Q: What does ML-r2SCAN+rVV10 with HSE06 band edges give for monolayer BiOCl on NiTe2 (remark: this method failed a lab check)?
A: The Schottky barrier to the conduction band is -0.01 eV.